Neither calculated nor measured, every value below is a machine-learned model's estimate of what the named method would find. Some random noise has been added.

The short answer is that the ML-predicted HSE06 binding energy (energy released when two neutral defects form a neutral pair) for the first-neighbour pair formed by Sc on the Al sublattice and N on the As sublattice in AlAs is 0.63 eV.
The entry for a single Zn vacancy with one Mo atom in place of a host Zn atom as its nearest neighbour in zinc-blende ZnTe records the ML-predicted HSE06 neutral-pair binding energy (positive when the pair is more stable than its separate neutral parts) as 2.1 eV.
Entry for a single Ta interstitial and one Mo atom in place of a host Si atom on neighbouring sites in SiC (P63mc) (remark: all defects neutral): ML-predicted HSE06 binding energy = 3.5 eV.
Entry for interstitial Li and a single Al atom replacing Ga side by side in GaP: ML-predicted HSE06 neutral-state binding energy = about 0.4 eV.
Based on ML-predicted HSE06, the defect-defect binding energy for a complex of Bi at a site normally held by Te and the W_Zn substitutional defect at nearest-neighbour separation in zinc-blende ZnTe (remark: all defects neutral) is estimated at 2.5 eV.
Q: What is the ML-predicted HSE06 pair dissociation energy (energy needed to split the neutral pair into isolated neutral defects) for θ-Al2O3 containing Br on the O sublattice and Ta at an interstitial site as nearest neighbours? A: -1.2 eV.
Q: What is the ML-predicted HSE06 defect-pair binding energy for monoclinic ZrO2 containing substitutional As on the O site and an interstitial F atom as nearest neighbours (remark: all defects neutral)? A: 2.3 eV.
Going by ML-predicted HSE06, the defect-defect binding energy for the first-neighbour pair formed by an interstitial Hf atom and an interstitial Ag atom in θ-Al2O3 (remark: all defects neutral) should be about 0.1 eV.
